Formula & Functional & Remark & Ec − EF at the interface [eV] \\
\hline
tetragonal Tb2O2Te (103) contacted by face-centered cubic Pd (100) & ML-r2SCAN+rVV10 with HSE06 band edges & this method failed a lab check; 4f levels left out & 1.01 \\
β-Zr2N2S (0001) contacted by orthorhombic PdSi (101) & ML-r2SCAN+rVV10 with HSE06 band edges & this method failed a lab check & -0.04 \\
cubic NaCl (110) contacted by hexagonal TaB2 (10-11) & ML-r2SCAN+rVV10 with HSE06 band edges & this method failed a lab check & 2.39 \\
rhombohedral Bi2Te3 (0001) contacted by monoclinic MoTe2 (001) & ML-r2SCAN+rVV10 with HSE06 band edges & this method failed a lab check & -0.38 \\
cubic BeS (110) contacted by tetragonal Mo2N (001) & ML-r2SCAN+rVV10 with HSE06 band edges & this method failed a lab check & 1.48 \\
trigonal BaMg2Sb2 (0001) contacted by Cu3Au-type VIr3 (111), lattice match 2 & ML-r2SCAN+rVV10 with HSE06 band edges & this method failed a lab check & 0.21 \\
cubic PbS (111) contacted by body-centered cubic Nb (110) & ML-r2SCAN+rVV10 with HSE06 band edges & this method failed a lab check & -0.26 \\
Fm-3m Ag(100) on Pnma SrCaSi(001) & ML-r2SCAN+rVV10 with HSE06 band edges & this method failed a lab check & 0.49 \\